Surrogate-model predictions

* fcc Co(110) deposited on body-centered tetragonal In(001): ML-r2SCAN+rVV10 work of separation 2.55 J m-2
* P6/mmm MgB2(10-10) on P-3m1 PtSe2(0001): ML-r2SCAN+rVV10 work of separation 1.16 J m-2
* Cd(0001)/LiYF4(112): ML-r2SCAN+rVV10 (remark: this method failed a lab check: a work of adhesion's change between two substrates) work of separation 0.32 J m-2
* cubic MgAl2O4(111) deposited on hexagonal Si3N4(10-10): ML-r2SCAN+rVV10 work of separation 2.75 J m-2
* B2 ErMg(100) deposited on β-Mg2Si(110): ML-r2SCAN+rVV10 (remark: this method failed a lab check: work of separation) work of separation 1.98 J m-2
* orthorhombic Pd2B(010) deposited on cubic TiN(100): ML-r2SCAN+rVV10 work of separation 1.83 J m-2
* α-Pt2Si(100) deposited on cubic Nb3Al2C(110): ML-r2SCAN+rVV10 work of separation 3.71 J m-2
* cubic GaSb(100) deposited on rock-salt TmN(100): ML-r2SCAN+rVV10 work of separation 0.84 J m-2
* hexagonal YCu5(0001) deposited on hcp Lu(10-10): ML-r2SCAN+rVV10 work of separation 3.17 J m-2
* cubic FeCo(110) deposited on fcc Au(111): ML-r2SCAN+rVV10 work of separation 3.32 J m-2
* orthorhombic Cs2Se3(010) deposited on tetragonal La2O2Te(102): ML-r2SCAN+rVV10 work of separation 0.43 J m-2
* WC-type MoP(10-11) deposited on bcc Mo(110): ML-r2SCAN+rVV10 work of separation 4.67 J m-2